Surrogate-model predictions for materials that may not exist (not calculations):

[ML-r²SCAN+rVV10] NiPt4S5 [#131]: formation energy = -0.50 eV/atom